These calculated values have been blurred a little, so none is exact.

Approximate HSE06 binding energy of the complex (neutral defects, > 0 is attractive) for the (Hf$_{Zr}$–Sc$_{Zr}$) defect complex in monoclinic zirconium oxide (#14): 0.34 eV.
Approximate r2SCAN | Ga- or In-site Si at the In$_{0.5}$Ga$_{0.5}$As-on-InP(001) interface (1.43×10¹⁴ atoms/cm²) (remark: another sort of site lies lower) | relative energy (In site in bulk-like In$_{0.5}$Ga$_{0.5}$As vs. main interface site) | 0.01 eV
Density functional theory with approximate r2SCAN+rVV10 with HSE06 band edges puts the conduction band step from WTeS to HfSSe for a HfSSe/WTeS van der Waals heterostructure at 0.0 eV.
Approximate HSE06 predicts the binding energy of the complex (Cd$_{In}$′ + v$_{P}^{•••}$ -> (Cd$_{In}$-v$_{P}$)$^{••}$, > 0 is attractive) for the (Cd$_{In}$–v$_{P}$) defect complex in cubic indium(III) phosphide (#216) to be about 1.09 eV.
The approximate r2SCAN+rVV10 with HSE06 band edges result for the hole injection barrier of a film of monoclinic CuAl(10-1) on monoclinic HfSe$_{3}$(001) (remark: this method failed a lab check: a barrier's change between two metals on one substrate) is 0.22 eV.
The table lists the approximate r2SCAN solute energy within Al$_{0.25}$Ga$_{0.75}$N referenced to that within GaN for O replacing N at the interface between Al$_{0.25}$Ga$_{0.75}$N and the GaN(0001) substrate (2.85×10¹⁴ atoms/cm²) as 0.0 eV.
